Learned estimates of DFT results for possibly hypothetical materials.

Crystal & Theory & Remark & Result \\
\hline
In0.1875Al0.8125As0.75P0.25/P on GaAs(001) & ML-HSE06 + SOC & this method failed a lab check & conduction band offset ΔEc (positive if lower in In0.1875Al0.8125As0.75P0.25) -0.6 eV \\
Al0.875Ga0.125Sb/Hg0.3125Zn0.125Cd0.375Mg0.1875Se on In0.375Ga0.625Sb(001) & ML-HSE06 + SOC & this method failed a lab check & conduction band offset ΔEc (positive if lower in Al0.875Ga0.125Sb) -1.3 eV \\
ZnCdSe (18.75% Zn)/InAlAs (18.75% In) heterojunction on GaAs(001) & ML-HSE06 + SOC & this method failed a lab check & conduction band offset ΔEc (positive if lower in Zn0.1875Cd0.8125Se) 0.8 eV \\
GaAsSb (93.75% Sb)/InSb heterojunction on InAs(001) & ML-HSE06 + SOC & this method failed a lab check & conduction band offset ΔEc (positive if lower in GaAs0.0625Sb0.9375) -0.1 eV \\
Zn0.9375Mg0.0625S0.0625Se0.9375/Al0.75Ga0.25As0.6875P0.3125 heterojunction on GaAs(110) & ML-HSE06 + SOC & this method failed a lab check & conduction band offset ΔEc (positive if lower in Zn0.9375Mg0.0625S0.0625Se0.9375) 0.2 eV \\
InGaN (18.75% In)/CdZnO (25% Cd) heterojunction on Al0.1875Ga0.8125N(0001) & ML-HSE06 + SOC & this method failed a lab check & conduction band offset ΔEc (positive if lower in In0.1875Ga0.8125N) -0.4 eV \\
SiGe (34.375% Ge)/SiSn (3.125% Sn) heterojunction on Si(001) & ML-HSE06 + SOC & this method failed a lab check & conduction band offset ΔEc (positive if lower in Si0.65625Ge0.34375) -0.1 eV \\
In0.8125Ga0.1875As/GaAs on InP(001) & ML-HSE06 + SOC & this method failed a lab check & conduction band offset ΔEc (positive if lower in In0.8125Ga0.1875As) 0.3 eV \\
Zn0.5625Mg0.4375Te/CdSe0.6875Te0.3125 on InAs(001) & ML-HSE06 + SOC & this method failed a lab check & conduction band offset ΔEc (positive if lower in Zn0.5625Mg0.4375Te) -1.4 eV \\
In0.3125Al0.6875As/In0.4375Ga0.5625As0.8125P0.125Sb0.0625 on InP(110) & ML-HSE06 + SOC & this method failed a lab check & conduction band offset ΔEc (positive if lower in In0.3125Al0.6875As) -0.7 eV \\
Zn0.8125Cd0.125Mg0.0625S0.3125Te0.6875/Zn0.375Cd0.625Se0.625Te0.375 heterojunction on Hg0.25Mg0.75Se(001) & ML-HSE06 + SOC & this method failed a lab check & conduction band offset ΔEc (positive if lower in Zn0.8125Cd0.125Mg0.0625S0.3125Te0.6875) -0.5 eV \\
InAsP (62.5% P)/GaAsP (62.5% P) heterojunction on InP(001) & ML-HSE06 + SOC & this method failed a lab check & conduction band offset ΔEc (positive if lower in InAs0.375P0.625) 0.3 eV \\
Si0.65625Ge0.21875Sn0.125/Si0.6875Ge0.1875Sn0.125 heterojunction on Ge(001) & ML-HSE06 + SOC & this method failed a lab check & conduction band offset ΔEc (positive if lower in Si0.65625Ge0.21875Sn0.125) 0.0 eV \\
InGaAs (31.25% In)/In0.8125Ga0.1875As0.375P0.625 heterojunction on InP(110) & ML-HSE06 + SOC & this method failed a lab check & conduction band offset ΔEc (positive if lower in In0.3125Ga0.6875As) 0.2 eV \\
Al0.8125Ga0.1875As0.5Sb0.5/In0.4375Al0.4375Ga0.125As on InP(110) & ML-HSE06 + SOC & this method failed a lab check & conduction band offset ΔEc (positive if lower in Al0.8125Ga0.1875As0.5Sb0.5) -0.5 eV \\
Hg0.0625Cd0.9375S/Al0.5Ga0.5As0.75Sb0.25 on GaAs(001) & ML-HSE06 + SOC & this method failed a lab check & conduction band offset ΔEc (positive if lower in Hg0.0625Cd0.9375S) 1.1 eV \\
In0.125Ga0.875As0.125Sb0.875/In0.625Al0.375As0.5625Sb0.4375 heterojunction on GaSb(001) & ML-HSE06 + SOC & this method failed a lab check & conduction band offset ΔEc (positive if lower in In0.125Ga0.875As0.125Sb0.875) 0.0 eV \\
AlAs/Al0.125Ga0.875As0.5P0.5 heterojunction on GaAs0.25P0.75(110) & ML-HSE06 + SOC & this method failed a lab check & conduction band offset ΔEc (positive if lower in AlAs) 0.5 eV \\
In0.625Al0.3125Ga0.0625As/Hg0.3125Zn0.6875Se0.6875Te0.3125 on GaAs(001) & ML-HSE06 + SOC & this method failed a lab check & conduction band offset ΔEc (positive if lower in In0.625Al0.3125Ga0.0625As) -0.2 eV \\
In0.5Al0.5As0.5Sb0.5/InP heterojunction on AlAs0.125Sb0.875(001) & ML-HSE06 + SOC & this method failed a lab check & conduction band offset ΔEc (positive if lower in In0.5Al0.5As0.5Sb0.5) -0.4 eV \\
AlAsSb (75% Sb)/InAlP (87.5% In) heterojunction on GaAs(110) & ML-HSE06 + SOC & this method failed a lab check & conduction band offset ΔEc (positive if lower in AlAs0.25Sb0.75) 0.2 eV \\
In0.75Al0.125Ga0.125As/Zn0.5Cd0.5Se0.375Te0.625 on In0.625Al0.375As(001) & ML-HSE06 + SOC & this method failed a lab check & conduction band offset ΔEc (positive if lower in In0.75Al0.125Ga0.125As) 0.6 eV \\
InGaAs (56.25% In)/In0.4375Al0.5625As0.5625Sb0.4375 heterojunction on InAs(001) & ML-HSE06 + SOC & this method failed a lab check & conduction band offset ΔEc (positive if lower in In0.5625Ga0.4375As) 0.8 eV \\
In0.375Al0.625N/Mg0.25Cd0.125Zn0.625O on In0.125Ga0.875N(0001) & ML-HSE06 + SOC & this method failed a lab check & conduction band offset ΔEc (positive if lower in In0.375Al0.625N) 0.0 eV \\
Ge/AlAsP (56.25% P) heterojunction on Ge(110) & ML-HSE06 + SOC & this method failed a lab check & conduction band offset ΔEc (positive if lower in Ge) -0.2 eV \\
In0.4375Ga0.5625Sb/Al0.9375Ga0.0625Sb on GaSb(110) & ML-HSE06 + SOC & this method failed a lab check & conduction band offset ΔEc (positive if lower in In0.4375Ga0.5625Sb) 0.5 eV \\
AlAsP (81.25% P)/SiGe (53.125% Ge) heterojunction on GaAs0.8125P0.1875(001) & ML-HSE06 + SOC & this method failed a lab check & conduction band offset ΔEc (positive if lower in AlAs0.1875P0.8125) 0.2 eV \\
AlGaAs (25% Al)/AlGaAs (81.25% Al) heterojunction on InP(001) & ML-HSE06 + SOC & this method failed a lab check & conduction band offset ΔEc (positive if lower in Al0.25Ga0.75As) 0.2 eV \\
In0.5625Al0.4375As0.5625Sb0.4375/In0.1875Al0.625Ga0.1875As0.25Sb0.75 on GaSb(001) & ML-HSE06 + SOC & this method failed a lab check & conduction band offset ΔEc (positive if lower in In0.5625Al0.4375As0.5625Sb0.4375) 0.5 eV \\
Zn0.9375Cd0.0625Se/Cd0.125Mg0.875S0.5Se0.5 on InP(001) & ML-HSE06 + SOC & this method failed a lab check & conduction band offset ΔEc (positive if lower in Zn0.9375Cd0.0625Se) 0.4 eV \\
In0.6875Ga0.3125As0.75P0.25/InAlAs (56.25% In) heterojunction on InP(001) & ML-HSE06 + SOC & this method failed a lab check & conduction band offset ΔEc (positive if lower in In0.6875Ga0.3125As0.75P0.25) 0.4 eV \\
GaSb/AlGaAs (25% Al) heterojunction on InP(001) & ML-HSE06 + SOC & this method failed a lab check & conduction band offset ΔEc (positive if lower in GaSb) -0.5 eV \\